Estimates for ideal, clean interfaces

crystal	method	remark	work of separation (WoS) [J m⁻²]
I4/mmm In(101) on Pm-3m BaSnO3(100)	surrogate r²SCAN+rVV10	this method failed a lab check: work of separation	1.16
Hf2N2S(0001)/SrMg2Sb2(0001)	surrogate r²SCAN+rVV10	-	0.78
P63/mmc Sr(0001) on Pm-3m ZrIr3(111)	surrogate r²SCAN+rVV10	-	2.47
LaBi(100)/NiSi(001)	surrogate r²SCAN+rVV10	-	1.6